amorphous 69.3SiO2·19SrO·8.9Al2O3·2.8Ta2O5 / ML-r2SCAN with HSE06's shift (remark: a learned potential made the glass; this method failed a lab check) / predicted Eg (Tauc) 6.09 eV
amorphous Al0.61La0.34Mg0.05O1.055N0.28 / ML-r2SCAN with HSE06's shift (remark: a learned potential made the glass; this method failed a lab check) / predicted Eg (Tauc) 4.32 eV
amorphous 94HfO2·6TeO2 / ML-r2SCAN with HSE06's shift (remark: a learned potential made the glass; this method failed a lab check) / predicted Eg (Tauc) 4.83 eV
amorphous Si51B26Ca23 oxide / ML-r2SCAN with HSE06's shift (remark: a learned potential made the glass; this method failed a lab check) / predicted Eg (Tauc) 6.91 eV
amorphous 48SiO2·41MgO·11ZrO2 / ML-r2SCAN with HSE06's shift (remark: a learned potential made the glass; this method failed a lab check) / predicted Eg (Tauc) 5.79 eV
amorphous 39.5HfO2·18.4Al2O3·28.9TiO2·13.2Lu2O3 / ML-r2SCAN with HSE06's shift (remark: a learned potential made the glass; this method failed a lab check) / predicted Eg (Tauc) 4.41 eV
amorphous Sb42Te21Se12S25 / ML-r2SCAN with HSE06's shift (remark: a learned potential made the glass; this method failed a lab check) / predicted Eg (Tauc) 1.04 eV
amorphous Si60Mg40 oxynitride with 16% N / ML-r2SCAN with HSE06's shift (remark: a learned potential made the glass; this method failed a lab check) / predicted Eg (Tauc) 5.55 eV
amorphous Zr0.56Al0.23Si0.16Hf0.05O0.943N0.628 / ML-r2SCAN with HSE06's shift (remark: a learned potential made the glass; this method failed a lab check) / predicted Eg (Tauc) 3.54 eV
amorphous 55MgO·45TiO2 / ML-r2SCAN with HSE06's shift (remark: a learned potential made the glass; this method failed a lab check) / predicted Eg (Tauc) 4.36 eV
amorphous 56.1SiO2·17.3Nb2O5·14.4Ta2O5·12.2Bi2O3 / ML-r2SCAN with HSE06's shift (remark: a learned potential made the glass; this method failed a lab check) / predicted Eg (Tauc) 4.40 eV
amorphous Ni55Zr30Hf15 oxide / ML-r2SCAN with HSE06's shift (remark: a learned potential made the glass; this method failed a lab check) / predicted Eg (Tauc) 4.60 eV
amorphous La96Hf4 oxynitride with 19% N / ML-r2SCAN with HSE06's shift (remark: a learned potential made the glass; this method failed a lab check) / predicted Eg (Tauc) 3.07 eV
amorphous 28.2Al2O3·43.6BaO·28.2TiO2 / ML-r2SCAN with HSE06's shift (remark: a learned potential made the glass; this method failed a lab check) / predicted Eg (Tauc) 4.85 eV
amorphous Si0.7Al0.3O1.688N0.108 / ML-r2SCAN with HSE06's shift (remark: a learned potential made the glass; this method failed a lab check) / predicted Eg (Tauc) 6.36 eV
amorphous Al46Hf35Si19 oxynitride with 45% N / ML-r2SCAN with HSE06's shift (remark: a learned potential made the glass; this method failed a lab check) / predicted Eg (Tauc) 4.04 eV
amorphous 80.2Al2O3·19.8WO3 / ML-r2SCAN with HSE06's shift (remark: a learned potential made the glass; this method failed a lab check) / predicted Eg (Tauc) 4.43 eV
amorphous 72PbO·28ZrO2 / ML-r2SCAN with HSE06's shift (remark: a learned potential made the glass; this method failed a lab check) / predicted Eg (Tauc) 2.82 eV
amorphous 81.7TiO2·18.3Al2O3 / ML-r2SCAN with HSE06's shift (remark: a learned potential made the glass; this method failed a lab check) / predicted Eg (Tauc) 4.09 eV
amorphous Si0.85Zr0.13B0.02O0.874N0.744 / ML-r2SCAN with HSE06's shift (remark: a learned potential made the glass; this method failed a lab check) / predicted Eg (Tauc) 3.86 eV
amorphous 61.1HfO2·12Nb2O5·19.2TiO2·7.8La2O3 / ML-r2SCAN with HSE06's shift (remark: a learned potential made the glass; this method failed a lab check) / predicted Eg (Tauc) 4.35 eV
amorphous 56.5TiO2·17.6Al2O3·25.9HfO2 / ML-r2SCAN with HSE06's shift (remark: a learned potential made the glass; this method failed a lab check) / predicted Eg (Tauc) 4.20 eV
Y68In14Ge18 glass / ML-r2SCAN with HSE06's shift (remark: a learned potential made the glass; this method failed a lab check) / predicted Eg (Tauc) 2.18 eV
amorphous 71.8TiO2·25Ta2O5·3.2Nb2O5 / ML-r2SCAN with HSE06's shift (remark: a learned potential made the glass; this method failed a lab check) / predicted Eg (Tauc) 4.17 eV